Surrogate-model predictions

## hexagonal TaS$_{2}$ (0001)/trigonal HfS$_{2}$ (0001)
ML-predicted r²SCAN+rVV10 results
remark: this method failed a lab check: work of separation
work of separation W$_{sep}$: 0.29 J m-2

## tetragonal Ta$_{2}$Si (211)/orthorhombic CuTe (001)
ML-predicted r²SCAN+rVV10 results
work of separation W$_{sep}$: 1.52 J m-2

## α-BiNbO$_{4}$ (010)/antifluorite Na$_{2}$Te (111)
ML-predicted r²SCAN+rVV10 results
work of separation W$_{sep}$: 0.82 J m-2

## rhombohedral LaCuO$_{3}$ (01$\bar{1}$2)/monoclinic PbTi$_{3}$O$_{7}$ (100)
ML-predicted r²SCAN+rVV10 results
remark: this method failed a lab check: work of separation
work of separation W$_{sep}$: 0.79 J m-2

## La (111) coating on AlN (11$\bar{2}$0)
ML-predicted r²SCAN+rVV10 results
remark: this method failed its lab check
work of separation W$_{sep}$: 2.09 J m-2

## tetragonal CuAu (001)/cubic LaMg$_{2}$ (100)
ML-predicted r²SCAN+rVV10 results
work of separation W$_{sep}$: 3.05 J m-2

## I4/mmm TiAl3(112) on Pnma YScO3(100)
ML-predicted r²SCAN+rVV10 results
remark: this method failed a lab check: work of separation
work of separation W$_{sep}$: 1.52 J m-2

## tetragonal TiAl$_{3}$ (001)/monoclinic Li$_{3}$TaO$_{4}$ (001)
ML-predicted r²SCAN+rVV10 results
remark: this method failed a lab check: work of separation
work of separation W$_{sep}$: 1.19 J m-2

## CrB-type TaB (010)/trigonal Ni$_{2}$In$_{3}$ (10$\bar{1}$0)
ML-predicted r²SCAN+rVV10 results
work of separation W$_{sep}$: 4.4 J m-2

## hexagonal NbN (10$\bar{1}$2)/orthorhombic BaPd (010)
ML-predicted r²SCAN+rVV10 results
work of separation W$_{sep}$: 1.99 J m-2

## monoclinic ScAl$_{3}$N$_{4}$ (010) [wurtzite (11-20)]/β-K$_{2}$SO$_{4}$ (100)
ML-predicted r²SCAN+rVV10 results
work of separation W$_{sep}$: 0.82 J m-2

## Pnma Co2Si(001) on P63/mmc Hf2S(0001)
ML-predicted r²SCAN+rVV10 results
work of separation W$_{sep}$: 4.45 J m-2

## Cu$_{3}$Au (111) coating on BiOCl (001)
ML-predicted r²SCAN+rVV10 results
remark: this method failed a lab check: a work of adhesion's change between two substrates
work of separation W$_{sep}$: 0.51 J m-2

## hexagonal MgB$_{2}$ (10$\bar{1}$0)/trigonal CaZn$_{2}$P$_{2}$ (0001)
ML-predicted r²SCAN+rVV10 results
remark: this method failed a lab check: work of separation
work of separation W$_{sep}$: 1.97 J m-2

## tetragonal TaTe$_{4}$ (100)/tetragonal Sr$_{2}$Nb$_{5}$O$_{9}$ (001)
ML-predicted r²SCAN+rVV10 results
work of separation W$_{sep}$: 1.11 J m-2

## Fm-3m LaMg3(110) on Fm-3m Pb(111)
ML-predicted r²SCAN+rVV10 results
work of separation W$_{sep}$: 1.46 J m-2

## Fm-3m TaC(100) on P-3m1 HfSe2(0001)
ML-predicted r²SCAN+rVV10 results
remark: this method failed a lab check: work of separation
work of separation W$_{sep}$: 0.87 J m-2

## orthorhombic Ag$_{3}$Sn (100)/hexagonal ZrNi$_{3}$ (10$\bar{1}$1)
ML-predicted r²SCAN+rVV10 results
work of separation W$_{sep}$: 3.18 J m-2

## Fm-3m NaBr(110) on Pnma LaLuO3(100)
ML-predicted r²SCAN+rVV10 results
work of separation W$_{sep}$: 0.95 J m-2

## Pbcn Mo2C(010) on Pm-3m Ni3Si(110)
ML-predicted r²SCAN+rVV10 results
work of separation W$_{sep}$: 5.05 J m-2

## Fm-3m NaF(100) on C2/m In2Ge2O7(010)
ML-predicted r²SCAN+rVV10 results
work of separation W$_{sep}$: 0.79 J m-2

## Co(0001) on LaInO3(001) (orthorhombic perovskite structure)
ML-predicted r²SCAN+rVV10 results
remark: this method failed a lab check: a work of adhesion's change between two substrates
work of separation W$_{sep}$: 1.81 J m-2

## orthorhombic CrB (010)/cubic FeRh (100)
ML-predicted r²SCAN+rVV10 results
work of separation W$_{sep}$: 6.83 J m-2

## R-3m PdCoO2(01-15) on Pm-3m NdHg(111)
ML-predicted r²SCAN+rVV10 results
work of separation W$_{sep}$: 3.41 J m-2